Estimates from a network trained on simulations for materials that may not exist

Calculations on Al0.8125In0.1875P/Hg0.25Cd0.1875Mg0.5625S0.75Te0.25 on GaAs0.375Sb0.625(001) with ML-HSE06 with spin–orbit coupling (remark: this method failed a lab check) yield a barrier height for electrons going from Al$_{0.8125}$In$_{0.1875}$P to Hg$_{0.25}$Cd$_{0.1875}$Mg$_{0.5625}$S$_{0.75}$Te$_{0.25}$ of -0.21 eV.

Calculations on the interface of AlAs$_{0.1875}$P$_{0.8125}$ with Al$_{0.25}$Ga$_{0.75}$P grown on GaAs(001) with ML-HSE06 with spin–orbit coupling (remark: this method failed a lab check) yield a barrier height for electrons going from AlAs$_{0.1875}$P$_{0.8125}$ to Al$_{0.25}$Ga$_{0.75}$P of 0.23 eV.

With ML-HSE06 with spin–orbit coupling, we obtain for the interface of AlAs$_{0.75}$Sb$_{0.25}$ with In$_{0.9375}$Ga$_{0.0625}$As$_{0.5625}$P$_{0.4375}$ grown on InP(001) (remark: this method failed a lab check) a barrier height for electrons going from AlAs$_{0.75}$Sb$_{0.25}$ to In$_{0.9375}$Ga$_{0.0625}$As$_{0.5625}$P$_{0.4375}$ of -0.68 eV.

Calculations on the interface of Si$_{0.28125}$Ge$_{0.71875}$ with Si$_{0.75}$Ge$_{0.25}$ grown on InP(001) with ML-HSE06 with spin–orbit coupling (remark: this method failed a lab check) yield a barrier height for electrons going from Si$_{0.28125}$Ge$_{0.71875}$ to Si$_{0.75}$Ge$_{0.25}$ of -0.29 eV.

Calculations on the interface of Al$_{0.6875}$Ga$_{0.3125}$N with In$_{0.0625}$Al$_{0.9375}$N grown on GaN(0001) with ML-HSE06 with spin–orbit coupling (remark: this method failed a lab check) yield a barrier height for electrons going from Al$_{0.6875}$Ga$_{0.3125}$N to In$_{0.0625}$Al$_{0.9375}$N of 0.15 eV.

With ML-HSE06 with spin–orbit coupling, we obtain for ZnS/Hg0.5Zn0.5S0.3125Se0.6875 on InP(001) (remark: this method failed a lab check) a barrier height for electrons going from ZnS to Hg$_{0.5}$Zn$_{0.5}$S$_{0.3125}$Se$_{0.6875}$ of -1.10 eV.

Calculations on the interface of In$_{0.4375}$Ga$_{0.5625}$As$_{0.625}$Sb$_{0.375}$ with In$_{0.625}$Al$_{0.375}$As grown on InP(001) with ML-HSE06 with spin–orbit coupling (remark: this method failed a lab check) yield a barrier height for electrons going from In$_{0.4375}$Ga$_{0.5625}$As$_{0.625}$Sb$_{0.375}$ to In$_{0.625}$Al$_{0.375}$As of 0.13 eV.

With ML-HSE06 with spin–orbit coupling, we obtain for the interface of CdSe with CdSe$_{0.5}$Te$_{0.5}$ grown on Hg$_{0.1875}$Mg$_{0.8125}$Se(110) (remark: this method failed a lab check) a barrier height for electrons going from CdSe to CdSe$_{0.5}$Te$_{0.5}$ of 0.36 eV.

Calculations on the interface of In$_{0.5}$Ga$_{0.5}$Sb with InAs$_{0.875}$Sb$_{0.125}$ grown on InAs(001) with ML-HSE06 with spin–orbit coupling (remark: this method failed a lab check) yield a barrier height for electrons going from In$_{0.5}$Ga$_{0.5}$Sb to InAs$_{0.875}$Sb$_{0.125}$ of -0.80 eV.

With ML-HSE06 with spin–orbit coupling, we obtain for the interface of Si$_{0.125}$Ge$_{0.875}$ with MgS grown on ZnSe(110) (remark: this method failed a lab check) a barrier height for electrons going from Si$_{0.125}$Ge$_{0.875}$ to MgS of 0.50 eV.

With ML-HSE06 with spin–orbit coupling, we obtain for the interface of InAs$_{0.625}$P$_{0.375}$ with AlSb grown on ZnTe(001) (remark: this method failed a lab check) a barrier height for electrons going from InAs$_{0.625}$P$_{0.375}$ to AlSb of 1.20 eV.

With ML-HSE06 with spin–orbit coupling, we obtain for Zn0.6875Cd0.3125Se/Al0.8125Ga0.1875As0.125P0.875 on InP(001) (remark: this method failed a lab check) a barrier height for electrons going from Zn$_{0.6875}$Cd$_{0.3125}$Se to Al$_{0.8125}$Ga$_{0.1875}$As$_{0.125}$P$_{0.875}$ of 0.09 eV.